- CoMgS2 (P-4m2): ML-r²SCAN+U+rVV10 and HSE06 largest clamped film e31f 0.264 C/m²
- IrSbS (Pca21): ML-r²SCAN largest clamped film e31f 0.150 C/m²
- La3Eu5O12 (I212121): ML-r²SCAN and HSE06 largest clamped film e31f 0.049 C/m²
- Ta5GaCoSb5Ir5 (I4mm, no. 107): ML-r²SCAN largest clamped film e31f 0.320 C/m²